crystal	space group	case	method	remark	result
rhombohedral Hf3C2	R-3c	(01-12) slab	ML-r2SCAN+rVV10	-	vacuum work function 3.38 eV
Lu contact on InP (001)	-	-	ML-r2SCAN meta-GGA	-	interface energy -3.23 J/m2
monoclinic Mg2Cu2In	C2/m	-	ML-r2SCAN meta-GGA	-	shear modulus 30.6 GPa
amorphous Zn76Sr18Ag6 oxide	-	-	ML-r2SCAN meta-GGA	a learned potential made the glass	static dielectric constant 12.6
InBi (001)/MgS (100) interface	-	-	ML-r2SCAN+rVV10 with HSE06 band edges	this method failed a lab check	φBn 2.34 eV
cubic HfTaNi2	Fm-3m	(110) slab	ML-r2SCAN meta-GGA	-	r²SCAN adsorption energy of O -2.82 eV
hexagonal BaAgSb	P6_3mc	(11-20) slab, from the bulk band edges	ML-HSE06 hybrid DFT	-	ionization energy 3.29 eV
monoclinic Ca8Zn2SiTeS11	P2_1	-	ML-r2SCAN meta-GGA	-	static relative permittivity 13.6
orthorhombic ZrLu4N5	Immm	-	ML-r2SCAN, quasi-harmonic to first order	-	average linear CTE at 300 K (r2SCAN) 7.2 10⁻⁶/K
LaNi3B2	P63	-	ML-r2SCAN meta-GGA	-	formation energy per atom -0.41 eV/atom
monoclinic NaBaP3O6N3H3	C2/m	-	ML-HSE06 hybrid DFT	-	clamped-ion dielectric permittivity ε(∞) 2.64
orthorhombic HgGaNbW2O8	Cmc2_1	-	ML-HSE06 hybrid DFT	-	estimated band gap 1.47 eV
trigonal V5Te8	P-3m1	-	ML-r2SCAN meta-GGA	-	formation energy per atom -0.54 eV/atom
HfFe in contact with a-SiO2	-	-	ML-r2SCAN meta-GGA	a learned potential made the glass	unrelaxed W_sep 2.49 J/m2
junction between LaSc0.25In0.75O3 and PbGe0.75Zr0.25O3 grown on SrTiO3(001)	-	-	an ML model of a dielectric-dependent hybrid with spin–orbit coupling	this method failed a lab check	conduction-band offset (PbZr0.25Ge0.75O3 minus LaIn0.75Sc0.25O3) -1.85 eV
trigonal Pr3Sc3InSiSbSe13	P3_1	-	ML-r2SCAN+rVV10	-	κL (avg., isotopically pure, 300 K, r2SCAN-BTE) 0.69 W m-1 K-1
orthorhombic Ba3Mg2Mn3Ni2I3O10	Cmcm	-	ML-r2SCAN+U	without LO-TO splitting	ω_max(Γ) 735 cm^-1
rhombohedral Ni2Fe3Sb(PO4)6	R3	(0001) slab	ML-r2SCAN+U+rVV10	-	ionization energy 7.65 eV
triclinic Hf9TiSnO21	P-1	-	ML-r2SCAN meta-GGA	-	effective hole mass 4.5 mₑ
PdMgIn4	P4/mmm	-	ML-r2SCAN meta-GGA	-	estimated band gap 0.00 eV
hexagonal Mn2Bi3	P6_3/mcm	-	ML-r2SCAN meta-GGA	-	plasma energy 4.38 eV
Ba3AlP3	I-42m	-	ML-r2SCAN meta-GGA	-	clamped-ion dielectric permittivity ε(∞) 8.00
copper containing dissolved rhodium at 700 kelvin	-	-	ML-r2SCAN meta-GGA	-	segregation free energy at grain boundaries (ΔF_seg) -0.13 eV
Rb3Na3CaBr8	R-3m	-	ML-r2SCAN+rVV10	-	average electron effective mass 0.39 mₑ